Machine-learning estimates, not calculations

{"formula": "tetragonal strontium titanate", "case": "N(i) diffusion, q = +1", "xc": "surrogate r2SCAN meta-GGA", "migration barrier [eV]": 1.18}
{"formula": "zircon-type ZrSiO4", "case": "Ge(i) diffusion, q = -2", "xc": "estimated r2SCAN meta-GGA", "migration barrier [eV]": 0.71}
{"formula": "corundum alumina", "case": "N(i) diffusion, q = -1", "xc": "surrogate r2SCAN meta-GGA", "migration barrier [eV]": 1.76}
{"formula": "HfSiO4", "sg": "I41/amd", "case": "Mn migration by the interstitial mechanism, zircon-type, charge +2", "xc": "ML-estimated r2SCAN meta-GGA", "migration barrier [eV]": 0.45}
{"formula": "bixbyite indium oxide", "case": "C(i) diffusion, q = 0", "xc": "ML-HSE06 hybrid DFT", "migration barrier [eV]": 2.25}
{"formula": "cuprite cuprous oxide", "case": "N(i) diffusion, q = +3", "xc": "surrogate HSE06 hybrid DFT", "migration barrier [eV]": 1.07}
{"formula": "MgO", "sg": "Fm-3m", "case": "Re migration by the interstitial mechanism, rock-salt, charge +3", "xc": "ML-predicted r2SCAN meta-GGA", "migration barrier [eV]": 1.86}
{"formula": "titanium nitride (TiN)", "case": "Ti-vacancy-assisted migration of Ti-site H", "xc": "surrogate r2SCAN meta-GGA", "migration barrier [eV]": 2.88}